Formula & Space group & System & Functional & Remark & Result \\
\hline
K5BrF4 & R-3m & - & ML-HSE06 hybrid DFT & - & predicted bandgap 5.7 eV \\
Mn₂MgCaF₈ & P3₁ & (11-20) facet, from the bulk band edges & ML-HSE06 hybrid DFT & - & ionization energy 7.3 eV \\
cubic Mo₂ZrO₈ & P2₁3 & (100) facet & an ML model of the study of adsorption in HSE06+D4 (starting from r²SCAN's structures) & - & adsorption energy E_ads of NH₃ calculated using HSE06 with the D4 dispersion correction -1.7 eV \\
C14H4N2O8Pb2 & C2/c & - & ML-r2SCAN meta-GGA & - & effective mass of electrons 4 m_e \\
Ga₂LaP₃ & Imm2 & - & ML-r²SCAN+rVV10 & - & predicted bandgap 0.0 eV \\
Ga₀.₀₆Ge₀.₁₅As₀.₂₆Se₀.₅₃ glass & - & - & ML-HSE06 hybrid DFT & a learned potential made the glass & predicted bandgap without tail states 2.1 eV \\
film of CuAu (101) on SnO₂ (101) & - & - & ML-r²SCAN+rVV10 & this method failed a lab check & ideal work of separation (W_sep) 1.4 J m⁻² \\
bilayer CrPSe4 & - & - & ML-r²SCAN+rVV10 & this method failed a lab check & interfacial work of separation 0.27 J m⁻² \\
BFeSnO5 & Amm2 & - & ML-r2SCAN meta-GGA & - & ε(0) 13 \\
ZnF₂ & P4₂/mnm & - & ML-r²SCAN+U and HSE06 & - & ε(0) 7 \\
Ru₂As & Pnma & - & ML-r2SCAN meta-GGA & - & electrical resistivity at 300 K 78 micro-ohm cm \\
BiMgCaAs₂ & P3m1 & neutral bismuth vacancy, Bi-rich & ML-r²SCAN+rVV10 & - & energy of formation 0.5 eV \\
FeGa2SnAs4 & I-42m & interstitial Na & an ML model of the study of a defect (r²SCAN+rVV10, against HSE06's band edges) & further charges may be stable & formation energy of the defect with the Fermi level at mid-gap, under growth conditions that favour it 1.3 eV \\
Li₀.₅₅La₀.₃₁Si₀.₁₄O₁.₀₂ glass & - & - & ML-r²SCAN+rVV10 & a learned potential made the glass & elastic modulus 76 GPa \\
Ag(001) on SiO2(0001) (quartz structure) & - & - & ML-r²SCAN+rVV10 with HSE06 band edges & - & electron barrier height 1.9 eV \\
Fd-3m Y2Ti2O7(110) on Fm-3m Rb2S(111) & - & - & ML-r²SCAN+rVV10 with HSE06 band edges & - & barrier height for holes going from Y₂Ti₂O₇ to Rb₂S -2.1 eV \\
Ir(001) on SnO(001) (litharge structure) & - & - & ML-r²SCAN+rVV10 & this method failed a lab check & ideal work of separation (W_sep) 2.7 J m⁻² \\
Y₁₀Si₁₃Ag₁₂Pt₂ & C2/m & - & ML-r2SCAN meta-GGA & - & electrical resistivity at 300 K 47 micro-ohm cm \\
silicon barium oxynitride glass (Ba/(Si+Ba) = 0.04, N/(N+O) = 0.43) & - & - & ML-r2SCAN meta-GGA & a learned potential made the glass & static dielectric constant 6.3 \\
Fm-3m Co(111) on Fd-3m Si(110) & - & - & ML-r²SCAN+rVV10 & this method failed a lab check & separation work 3.7 J m⁻² \\
GaN–a-LaBO₃ interface & - & - & ML-r²SCAN with hybrid band edges & a learned potential made the glass; this method failed a lab check & ΔEc (barrier for electrons) 2.6 eV \\
CoYb₂Si₂ & C2/m & - & ML-r2SCAN meta-GGA & - & modulus of rigidity 55 GPa \\
Mn₂Ga₅/Si (001) interface, with interfacial B & - & - & ML-r²SCAN with HSE06 band edges & this method failed a lab check & electron barrier height 0.6 eV \\
Si₀.₄₉Mg₀.₄₃Al₀.₀₈O₁.₅₃ glass & - & - & an ML model of a learned potential & - & specific mass 2.6 g/cm³ \\